Estimates for ideal, clean interfaces

## Fm-3m InTe(100) on I4/mmm TiH2(101)
surrogate r2SCAN+rVV10 results
W_sep: 0.92 J m-2

## orthorhombic HfSi (001) on orthorhombic TiGe₂ (111)
surrogate r2SCAN+rVV10 results
W_sep: 2.21 J m-2

## α-V₂C (010) on α-AlAsO₄ (0001)
surrogate r2SCAN+rVV10 results
remark: this method failed a lab check: work of separation
W_sep: 3.29 J m-2

## orthorhombic BaPd (010) on cubic Li₂Te (110)
surrogate r2SCAN+rVV10 results
remark: this method failed a lab check: work of separation
W_sep: 0.49 J m-2